Machine-learning estimates, not calculations

{"formula": "R-3m Y2C(0001) on P6/mmm YGa2(11-20)", "xc": "ML-estimated r²SCAN+rVV10", "work of separation [J/m²]": 2.32}
{"formula": "NdSe(100)/Y2BiO2(001) interface", "xc": "ML-estimated r²SCAN+rVV10", "work of separation [J/m²]": 1.36}
{"formula": "Al(001) on Nb2C(01−11) (anti-CdI2 structure)", "xc": "ML-estimated r²SCAN+rVV10", "remark": "this method has passed no lab check, and failed one on pairs that react", "work of separation [J/m²]": 3.16}
{"formula": "Fm-3m HgPo(110) on P-31m SrSb2O6(10-11)", "xc": "ML-estimated r²SCAN+rVV10", "remark": "this method failed a lab check: work of separation", "work of separation [J/m²]": 0.58}
{"formula": "Cr3Si(110)/Ga4GeO8(001) interface", "xc": "ML-estimated r²SCAN+rVV10", "remark": "this method failed a lab check: work of separation", "work of separation [J/m²]": 3.26}
{"formula": "PtSi(011)/KNdS2(0001) interface", "xc": "ML-estimated r²SCAN+rVV10", "remark": "this method failed a lab check: work of separation", "work of separation [J/m²]": 0.45}
{"formula": "Pnma Cr3C(010) on C2/c SrGa4O7(110)", "xc": "ML-estimated r²SCAN+rVV10", "remark": "this method failed a lab check: work of separation", "work of separation [J/m²]": 2.66}
{"formula": "Zr5Al3C(10-10)/SrHg(100) interface", "xc": "ML-estimated r²SCAN+rVV10", "work of separation [J/m²]": 2.21}
{"formula": "PbSe(100)/ZnSe2(110) interface", "xc": "ML-estimated r²SCAN+rVV10", "work of separation [J/m²]": 0.44}
{"formula": "Cu(100)/β-W(111) interface", "xc": "ML-estimated r²SCAN+rVV10", "work of separation [J/m²]": 4.3}
{"formula": "Sm2O2Te(101)/InN(10-10) interface", "xc": "ML-estimated r²SCAN+rVV10", "work of separation [J/m²]": 1.28}
{"formula": "LaZn(110)/NdSb(100) interface", "xc": "ML-estimated r²SCAN+rVV10", "work of separation [J/m²]": 1.29}
{"formula": "SrO(100)/AgYTe2(001) interface", "xc": "ML-estimated r²SCAN+rVV10", "work of separation [J/m²]": 0.71}
{"formula": "Pd(111)/PtF4(010) interface", "xc": "ML-estimated r²SCAN+rVV10", "remark": "this method failed a lab check: work of separation", "work of separation [J/m²]": 1.41}
{"formula": "LaMg2(111)/Pt(111) interface", "xc": "ML-estimated r²SCAN+rVV10", "work of separation [J/m²]": 4.31}
{"formula": "HfIr3(111)/GaGeTe(0001) interface", "xc": "ML-estimated r²SCAN+rVV10", "remark": "this method failed a lab check: work of separation", "work of separation [J/m²]": 1.22}